These calculated values have been blurred a little, so none is exact

compound & case & method & charge-conserving binding energy for Si_B(+1) + H_i(+1) → Si_B–H_i(+2) [eV] \\
\hline
bulk hexagonal BN & nearest-neighbour pair of the Si-on-B substitution and the H_i defect & approximate HSE06 & -0.55 \\